Machine-learning estimates for known or invented materials (not first-principles results):

Calculations on monoclinic Au₁₁BaIn (C2/m, #12) with ML-DFT-r2SCAN yield an average sound speed v_avg of 1.29 km/s.
Calculations on the rhombohedral NaO₃V (11-20) surface (R3c, #161) (from the bulk band edges) with ML-DFT-HSE06 yield a CBM depth below vacuum of 4.73 eV.
Calculations on triclinic Cs₅InSe₃ (P1, #1) with ML-DFT-r2SCAN yield a magnetic moment per atom of 0.000 Bohr magnetons per atom.
Calculations on a tetragonal Sn(100)/apatite Ca₅P₃O₁₂F(11-20) stack with ML-r²SCAN+rVV10 yield an interfacial dipole of 1.02 eV.